Approximate values: calculated results with some random noise added.

As for monolayer PdSe2 on WSi2(110) (remark: the sheet didn't stay whole), the unrelaxed work of adhesion with approximate r2SCAN+rVV10 comes out at about 3.0 J m⁻².
At the approximate r2SCAN+rVV10 level, the unrelaxed work of adhesion for the WSi2(110)–single-layer MoSi2N4 interface is about 0.61 J m⁻².
The predicted unrelaxed W_sep for Nb3Ca on amorphous ZrO2 (remark: a learned potential made the glass), using approximate r2SCAN, is 3.1 J m⁻².
Turning to crystalline ZrN on a-ZrO2, with 7 interfacial O atoms per nm² (remark: a learned potential made the glass), the approximate r2SCAN unrelaxed W_sep amounts to 5.08 J m⁻².
Question: For monolayer antimonene on Ti(11-20) (remark: the sheet didn't stay whole), what is the unrelaxed work of adhesion in approximate r2SCAN+rVV10? Answer: about 4.6 J m⁻².
If you need the unrelaxed work of adhesion for the VSe2–single-layer WSe2 interface, approximate r2SCAN+rVV10 gives about 0.4 J m⁻².
Question: For the PtTe–single-layer α-In2Se3 (tetrahedral In down) interface, what is the unrelaxed work of adhesion in approximate r2SCAN+rVV10? Answer: about 0.3 J m⁻².
